Properties predicted by machine learning:

crystal; space group; case; theory; remark; result
crystalline Al₃Pb/HfO₂ gate stack; -; -; ML-r2SCAN meta-GGA; a learned potential made the glass; work of separation with slabs frozen at the interface geometry 1.54 J/m²
(11-20) trigonal AlCoIr₂Si₈W₂ surface; P3m1; -; ML-r2SCAN meta-GGA; -; electron work function 4.74 eV
non-crystalline Si₀.₃₁₇C₀.₄₂₇N₀.₂₅₆:H (18 at.% H, ρ = 2.138 g/cm³); -; -; ML-r²SCAN+rVV10; a learned potential made the glass; E_form -0.16 eV per atom
non-crystalline antimony-tellurium-sulfur (57 at.% Sb, 18 at.% Te and 25 at.% S); -; -; ML-r²SCAN+rVV10; a learned potential made the glass; density 5.35 g/cc
tetragonal Co₂Sc₇Se₂; P4₂/mmc; -; ML-r²SCAN+rVV10; -; bulk modulus B0 82 GPa
monoclinic ordered Ba₀.₅Sr₀.₅In₂S₄; Cc; sulfur-on-indium antisite defect (S_In); ML-HSE06 hybrid DFT; further charges may be stable; (+1/0) donor level above the valence band 1.15 eV
monoclinic ordered Ba₀.₄Ca₀.₆MnAl₂O₆; C2/c; -; ML-r2SCAN meta-GGA; -; predicted bandgap energy 2.20 eV
monoclinic Ir₂Y₂Zn; C2/c; Y_Ir + Ir_Y antisite pair, charge: 0; ML-r2SCAN meta-GGA; -; close anti-site pair energy 3.57 eV
(010) orthorhombic IrTaTe₄ surface; Pmm2; -; ML-r2SCAN meta-GGA; -; surface energy σ 0.08 J/m²
(010) orthorhombic IrTe₂ surface; Pnnm; -; ML-r2SCAN meta-GGA; -; hydrogen adsorption energy calculated with the r²SCAN functional -0.34 eV
(100) tetragonal Mo₃Si₂ surface; P4/mbm; -; ML-r2SCAN meta-GGA; -; electron work function 4.17 eV
(001) monoclinic ordered YIn₀.₅Al₁.₅ surface; Cm; -; ML-RPBE; -; RPBE adsorption energy of O -1.86 eV